We used a machine-learned model to estimate what the named method would give for every value below; these are not calculations or measurements. Some random noise has been added.

What does estimated HSE06 give for the pair binding energy of a single S vacancy as a nearest neighbour of Sc on the Mo sublattice in MoS2 (P63/mmc) (remark: all defects neutral)? 1.4 eV.
The estimated r2SCAN+rVV10 prediction for the relaxed work of adhesion of Au(111)/FeB-type TiSi(001) with 6.4 atoms of B per square nanometre between film and substrate (remark: this method has passed no lab check, and failed one on pairs that react) is 2.11 J/m2.
Our estimated r2SCAN estimate of the best-site segregation energy for Bi occupying one Si site where Ni3Sb meets Si(111) (remark: an idealized interface) is about -0.86 eV.
The entry for Hf at a site normally held by Si in the first coordination shell of a single Ge vacancy in SiGe, ordered as zinc blende (the real alloy is random) records the estimated HSE06 defect-pair binding energy (all species neutral, positive for attraction) as 2.7 eV.
Modelling one In atom in place of a host Si atom located at the Si(110)/Ti2Cu3 boundary (remark: an idealized interface) with estimated r2SCAN, one finds that the segregation energy (negative when the best interface site is more stable than a site inside the semiconductor) is -1.36 eV.
The estimated HSE06 value of the binding energy (energy released when two neutral defects form a neutral pair) for the Zn interstitial immediately neighbouring one Fe atom in an interstitial position in Hf0.5Zr0.5O2 in hafnia's polar orthorhombic form, with Hf and Zr in alternate (001) planes is 0.1 eV.
With the estimated HSE06 functional, the neutral-pair binding energy (positive when the pair is more stable than its separate neutral parts) for an interstitial Cr atom and the C vacancy side by side in 4H-SiC works out to about 4.30 eV.
If estimated r2SCAN+rVV10 is used for a film of Cu(111) on MoO3(100) (molybdite structure) with a sheet density of 5.8e14 H atoms per cm² at the interface (remark: this method failed a lab check: a work of adhesion's change between two substrates), the resulting relaxed separation work is about 0.83 J/m2.
At the estimated r2SCAN+rVV10 level, the work of separation for the interface between Pt(001) and berlinite-type GaPO4(01-12) containing 0.88 ML of Cl (remark: this method failed a lab check: a work of adhesion's change between two substrates) is about 0.4 J/m2.
Evaluating the neutral-pair binding energy (positive when the pair is more stable than its separate neutral parts) for Ga2O3 containing the N_O substitutional defect and a single Pt interstitial as nearest neighbours with estimated HSE06 gives about 3.05 eV.
Applied to the nearest-neighbour pair of the Se-on-O substitution and Si at a site normally held by Hf in HfO2 (Pca21), estimated HSE06 gives the binding energy (separated minus paired, all defects neutral) as about 2.19 eV.
The entry for Sn at a site normally held by Si immediately neighbouring a single Na interstitial in Si (Fd-3m) records the estimated HSE06 neutral-state binding energy as 0.2 eV.
Estimated interstitial trapping energy for the Zn interstitial held at a vacancy with four Ge on neighbouring lattice sites in silicon (remark: all defects neutral) (estimated HSE06): 4.9 eV.
Method: estimated HSE06; property: defect-defect binding energy; structure: the In-on-Ti substitution in the first coordination shell of C substituting for O in tetragonal SrTiO3 (remark: all defects neutral); value: -0.01 eV.
System: the Cr_i defect bound to a vacancy with four In on neighbouring lattice sites in Si (Fd-3m); functional: estimated HSE06; interstitial trapping energy (energy before capture minus energy after, neutral charge states throughout): 1.27 eV.
Method: estimated HSE06; property: pair binding energy; structure: a defect pair in monoclinic ZrO2 with Bi substituting for Zr next to the O monovacancy (remark: all defects neutral); value: about 1.88 eV.
The predicted defect-defect binding energy for S on the As sublattice with the Pt_B substitutional defect as its nearest neighbour in BAs (remark: all defects neutral), using estimated HSE06, is 1.3 eV.
The estimated r2SCAN relaxed interfacial work of separation for the Rh(001)/ZnAl2O4(001) (spinel structure) boundary decorated with a sheet density of 9.2e14 Mn atoms per cm² (remark: not checked against measurements) is 1.77 J/m².
